{"compound": "rhombohedral Hf₂Mn₃Al", "space_group": "R-3m", "method": "ML-DFT (r2SCAN)", "intraband plasma frequency [eV]": 2.11}
{"compound": "orthorhombic Hf₃B₂", "space_group": "Immm", "method": "ML-DFT (r2SCAN)", "intraband plasma frequency [eV]": 4.23}